crystal & space group & functional & interband ε2 (3 eV) \\
\hline
FeNi$_2$Ag & R$\bar{3}$m & ML-r2SCAN & 11.1 \\